* Hg4Zn6Y10Se25 (space group Pmma): ML-DFT (r2SCAN) average electron effective mass 0.30 m_0
* YbDS (Yb2Si2O7) (space group Fd-3m): ML-DFT (r2SCAN) average electron effective mass 20.8 m_0
* V3Al4Ta3 (space group R3m): ML-DFT (r2SCAN) plasma energy 1.92 eV
* Sn6GaAu2 (space group Amm2): ML-DFT (r2SCAN) ΔE_f 0.02 eV/atom
* Y2Ba4NaB8O18ClBr2 (space group P4_2nm): ML-DFT (r2SCAN) B_0 63 GPa
* Ag2Ni3Ga25Sc10 (space group P2_1/c): ML-DFT (r2SCAN) shear modulus G 59 GPa
* crystalline NbScN2 on top of a-ZrO2: ML-DFT (r2SCAN) (remark: a learned potential made the glass) W_sep (unrelaxed) 2.20 J/m^2
* non-crystalline Se-Ge-Te-S (30 at.% Ge, 16 at.% Te and 8 at.% S, balance Se): ML-r2SCAN with HSE06's shift (remark: a learned potential made the glass; this method failed a lab check) predicted Tauc gap 1.23 eV
* Ho2Cs3Br9 (space group R-3c): ML-hybrid DFT (HSE06) (remark: 4f levels left out) predicted E_gap 5.27 eV
* TaTiN3 (space group Pnma): ML-DFT (r2SCAN) shear modulus G 150 GPa
* ZnO(10-10) covered by ZrRh3: ML-DFT (r2SCAN) γ_int 0.12 J/m^2
* Be2Mg2S3O (space group P3m1), (11-20) facet: ML-DFT (r2SCAN) ionization potential (IP) 5.97 eV
* a-Hf0.9Si0.1O2 deposited on 4H-SiC: ML-r2SCAN with hybrid band edges (remark: a learned potential made the glass; this method failed a lab check) ΔE_c (Hf0.9Si0.1O2 relative to 4H-SiC) 1.08 eV
* SnAlAgS4 (space group I-4), Sn_i migration, ion charge: 2, path: the easiest: ML-r2SCAN+rVV10 on a learned potential's paths migration energy ΔE_m 0.78 eV
* Al2SiO5(101) (andalusite type)–Ir(001) interface: ML-r2SCAN+rVV10 (remark: this method failed a lab check) work of separation (WoS) 1.13 J/m^2
* La6Ag2Al (space group Immm): ML-DFT (r2SCAN) ΔE_f -0.19 eV/atom